ML-r²SCAN+rVV10 predicts that monoclinic MgRu₂Te₅ (No. 14) has a mean lattice thermal conductivity with one isotope of each element at 300 K by the Boltzmann equation in r2SCAN of 7 W/(m K).